Compound  Method  Remark  Rigid work of separation [J/m^2]
crystalline TaAlN2 on a-Al2O3  ML-r²SCAN  a learned potential made the glass  2.26
largely disordered SrW on a-HfSiO4  ML-r²SCAN  a learned potential made the glass  2.83